Estimated by a model fitted to DFT

| crystal | space group | system | functional | result |
|---|---|---|---|---|
| monoclinic IGZO (InGaZnO<sub>4</sub>) | No. 10 | Li<sub>Ga</sub>–Ge<sub>Zn</sub>, chemically ordered alloy | ML-estimated DFT-HSE06 | E<sub>bind</sub> for (Ge<sub>Zn</sub>-Li<sub>Ga</sub>)<sup>•</sup> formed from Ge<sub>Zn</sub><sup>••</sup> + Li<sub>Ga</sub>′ (isolated defects minus complex) 0.95 eV |
| wurtzite AlN | P63mc | In on Al's site next to a vacancy of Al | estimated DFT-HSE06 | E<sub>bind</sub> for (In<sub>Al</sub>-v<sub>Al</sub>)<sup>×</sup> formed from In<sub>Al</sub><sup>×</sup> + v<sub>Al</sub><sup>×</sup> (isolated defects minus complex) 0.09 eV |
| diamond-cubic germanium | - | O<sub>i</sub>–Be<sub>i</sub> | ML-estimated DFT-HSE06 | E<sub>bind</sub> for p-type limit, E<sub>F</sub> = E<sub>v</sub> (isolated defects minus complex) 0.58 eV |
| zinc-blende aluminum arsenide | - | interstitial vanadium atom neighboring substitutional P on the As site | ML-estimated DFT-HSE06 | E<sub>bind</sub> for n-type limit, E<sub>F</sub> = E<sub>c</sub> (isolated defects minus complex) 0.25 eV |
| zinc-blende gallium arsenide | No. 216 | Ni<sub>Ga</sub>–Nb<sub>Ga</sub> | surrogate DFT-HSE06 | E<sub>bind</sub> for (Nb<sub>Ga</sub>-Ni<sub>Ga</sub>)′ formed from Nb<sub>Ga</sub><sup>×</sup> + Ni<sub>Ga</sub>′ (isolated defects minus complex) 0.06 eV |
| HfSiO4 | I41/amd | Sr on Hf's site next to interstitial F | estimated DFT-HSE06 | E<sub>bind</sub> for E<sub>F</sub> = E<sub>v</sub> + E<sub>g</sub>/2 (isolated defects minus complex) -0.27 eV |
| c-silicon | - | Te<sub>Si</sub>–Ag<sub>Si</sub> | ML-DFT-HSE06 | E<sub>bind</sub> for (Ag<sub>Si</sub>-Te<sub>Si</sub>)<sup>••</sup> formed from Ag<sub>Si</sub><sup>×</sup> + Te<sub>Si</sub><sup>••</sup> (isolated defects minus complex) 0.98 eV |
| tetragonal STO | - | H<sub>i</sub>–Si<sub>Sr</sub> | ML-DFT-HSE06 | E<sub>bind</sub> for E<sub>F</sub> = E<sub>v</sub> + E<sub>g</sub>/2 (isolated defects minus complex) 0.61 eV |
| c-boron nitride | - | Be<sub>B</sub>–Ba<sub>B</sub> | surrogate DFT-HSE06 | E<sub>bind</sub> for neutral pair from neutral constituents (isolated defects minus complex) 2.45 eV |
| α-gallium nitride | - | Cu<sub>i</sub>–O<sub>N</sub> | surrogate DFT-HSE06 | E<sub>bind</sub> for (O<sub>N</sub>-Cu<sub>i</sub>)<sup>×</sup> formed from O<sub>N</sub><sup>•</sup> + Cu<sub>i</sub>′ (isolated defects minus complex) 1.09 eV |
| tungstenite (tungsten disulfide) | No. 194 | Zn<sub>W</sub>–Li<sub>W</sub> | estimated DFT-HSE06 | E<sub>bind</sub> for (Li<sub>W</sub>-Zn<sub>W</sub>)′′′ formed from Li<sub>W</sub>′ + Zn<sub>W</sub>′′ (isolated defects minus complex) 0.13 eV |
| cubic scandia | No. 206 | Ni<sub>i</sub>–F<sub>O</sub> | ML-DFT-HSE06 | E<sub>bind</sub> for (F<sub>O</sub>-Ni<sub>i</sub>)<sup>••</sup> formed from F<sub>O</sub><sup>•</sup> + Ni<sub>i</sub><sup>•</sup> (isolated defects minus complex) -0.21 eV |